Estimated by a model fitted to DFT

Ni3P(110) [I-4]/Cr(100) [Im-3m]
functional: ML-estimated r2SCAN+rVV10
ideal work of separation: 3.82 J m⁻²

Ni3Si(100) [Pm-3m]/Hf2Te(001) [C2/m]
functional: ML-estimated r2SCAN+rVV10
ideal work of separation: 2.75 J m⁻²

MnGa(001) [P4/mmm]/CaF2(110) [Fm-3m]
functional: ML-estimated r2SCAN+rVV10
remark: this method failed a lab check: work of separation
ideal work of separation: 0.73 J m⁻²

AgMg(110) on a Si-ended A15-type V3Si(111) substrate
functional: ML-estimated r2SCAN+rVV10
remark: this method has passed no lab check, and failed one on pairs that react
ideal work of separation: 2.27 J m⁻²

Ti(0001) [P6_3/mmc]/LaPd3(100) [Pm-3m]
functional: ML-estimated r2SCAN+rVV10
ideal work of separation: 4.63 J m⁻²

P63/mcm Nb5N6(10-10) on P-6m2 WC(10-10)
functional: ML-estimated r2SCAN+rVV10
ideal work of separation: 3.73 J m⁻²

IrGe4(0001) [P3_121]/Cu(110) [Fm-3m]
functional: ML-estimated r2SCAN+rVV10
ideal work of separation: 2.61 J m⁻²

I4/mmm In(101) on Pm-3m Sc3InN(110)
functional: ML-estimated r2SCAN+rVV10
ideal work of separation: 1.84 J m⁻²

Co2B(101) [I4/mcm]/Y2C3(110) [I-43d]
functional: ML-estimated r2SCAN+rVV10
ideal work of separation: 2.88 J m⁻²

Nb3Ge(110) [Pm-3n]/Nb3Pt(110) [Pm-3n]
functional: ML-estimated r2SCAN+rVV10
ideal work of separation: 5.26 J m⁻²

TaIr3(100) [Pm-3m]/InTe(100) [Fm-3m]
functional: ML-estimated r2SCAN+rVV10
ideal work of separation: 2.56 J m⁻²

P6/mmm LaCu2(10-11) on P4/mmm NbRu(111)
functional: ML-estimated r2SCAN+rVV10
ideal work of separation: 3.45 J m⁻²

NdCd(100) [Pm-3m]/LaAlO3(110) [Pm-3m]
functional: ML-estimated r2SCAN+rVV10
remark: this method failed a lab check: work of separation
ideal work of separation: 1.68 J m⁻²

PdAs2(111) [Pa-3]/Rh(100) [Fm-3m]
functional: ML-estimated r2SCAN+rVV10
ideal work of separation: 3.93 J m⁻²

Pnma TiSi(210) on Fm-3m TbN(100)
functional: ML-estimated r2SCAN+rVV10
remark: this method failed a lab check: work of separation
ideal work of separation: 2 J m⁻²

F-43m GaP(110) on R-3m AgInO2(01-12)
functional: ML-estimated r2SCAN+rVV10
ideal work of separation: 1 J m⁻²

YSi(001) [Cmcm]/MoS2(0001) [R3m]
functional: ML-estimated r2SCAN+rVV10
remark: this method failed a lab check: work of separation
ideal work of separation: 0.9 J m⁻²

Pm-3m TaIr3(100) on Fd-3m LaMg2(100)
functional: ML-estimated r2SCAN+rVV10
ideal work of separation: 3.9 J m⁻²

CoSi(110) [P2_13]/KAuO2(010) [Pmmm]
functional: ML-estimated r2SCAN+rVV10
remark: this method failed a lab check: work of separation
ideal work of separation: 0.42 J m⁻²

P63/mmc MnBi(10-10) on I-42d MgSiAs2(100)
functional: ML-estimated r2SCAN+rVV10
remark: this method failed a lab check: work of separation
ideal work of separation: 0.96 J m⁻²

Mo(110) [Im-3m]/Ru(10-10) [P6_3/mmc]
functional: ML-estimated r2SCAN+rVV10
ideal work of separation: 5.74 J m⁻²

VB(010) [Cmcm]/BN(110) [F-43m]
functional: ML-estimated r2SCAN+rVV10
remark: this method failed a lab check: work of separation
ideal work of separation: 2.54 J m⁻²

Sn(100) [I4_1/amd]/InAs(100) [F-43m]
functional: ML-estimated r2SCAN+rVV10
remark: this method failed a lab check: work of separation
ideal work of separation: 0.86 J m⁻²

CuAu(101) on a rock salt-type HfC(001) substrate
functional: ML-estimated r2SCAN+rVV10
remark: this method has passed no lab check, and failed one on pairs that react
ideal work of separation: 2.13 J m⁻²

Ti5Al2C3(0001) [R-3m]/RbHgF3(110) [Pm-3m]
functional: ML-estimated r2SCAN+rVV10
remark: this method failed a lab check: work of separation
ideal work of separation: 4.84 J m⁻²

Pm-3m FeNi3(111) on Cmc21 Ge2ON2(100)
functional: ML-estimated r2SCAN+rVV10
remark: this method failed a lab check: work of separation
ideal work of separation: 2.74 J m⁻²

TmMg(100) [Pm-3m]/ZrO2(001) [P4_2/nmc]
functional: ML-estimated r2SCAN+rVV10
remark: this method failed a lab check: work of separation
ideal work of separation: 2.74 J m⁻²

YB2(11-20) [P6/mmm]/Ni3S2(01-12) [R32]
functional: ML-estimated r2SCAN+rVV10
ideal work of separation: 4.04 J m⁻²

Cu3Al(001) [Pmmn]/Ba3Nb2O8(0001) [R-3m]
functional: ML-estimated r2SCAN+rVV10
remark: this method failed a lab check: work of separation
ideal work of separation: 0.41 J m⁻²

CdF2(111) [Fm-3m]/Al5C3N(0001) [P6_3/mmc]
functional: ML-estimated r2SCAN+rVV10
ideal work of separation: 0.89 J m⁻²

Al(100) [Fm-3m]/ScSe(100) [Fm-3m]
functional: ML-estimated r2SCAN+rVV10
ideal work of separation: 1.47 J m⁻²

HfN(100) [Fm-3m]/LuNbO4(010) [C2/c]
functional: ML-estimated r2SCAN+rVV10
remark: this method failed a lab check: work of separation
ideal work of separation: 1.45 J m⁻²